Approximate values from a learned model (not first-principles results).

Task: estimate the ML-r2SCAN result for Ca3B4O9 (P4/ncc) (at 300 K).
Answer: k_L (no isotope scattering) 3 W m⁻¹ K⁻¹